ML estimates for materials that may not exist (not simulated directly):

Calculations on Ba1 F6 Mn2 [No. 158] with ML-r2SCAN+U yield an estimated band gap of 3.71 eV.
With ML-r2SCAN+rVV10, we obtain for Zr(0001) deposited on Ca-terminated CaSnO3(010) (remark: this method failed a lab check) a work of separation (WoS) of 2.04 J/m².
With ML-DFT-r2SCAN, we obtain for Cu2 F1 Ga1 S7 Si2 [No. 1] (temperature: 300 K) a monoisotopic lattice thermal conductivity of 3.3 W/mK.
Calculations on P21/c La2Si2O7(001) on Pmc21 AlInN2(010) [wurtzite (10-10)] with ML-r2SCAN+rVV10 (remark: this method failed a lab check) yield a work of interfacial separation of 1.46 J/m².
With ML-r2SCAN+rVV10, we obtain for Rh(111) deposited on Ga-terminated Ti2GaC(0001) (remark: this method failed a lab check) a work of separation (WoS) of 4.53 J/m².
Calculations on Cd1 S5 Zn4 [No. 4] with ML-DD-RSH-CAM yield an estimated band gap of 3.75 eV.
Calculations on the PtTe/ML WSi2N4 contact with ML-r2SCAN+rVV10 with HSE06 band edges (remark: this method failed a lab check) yield an n-type Schottky barrier of 1.73 eV.
Calculations on Ga2 In2 Mg4 Ta5 Zr4 [No. 123] with ML-DFT-r2SCAN yield a compression modulus of 101 GPa.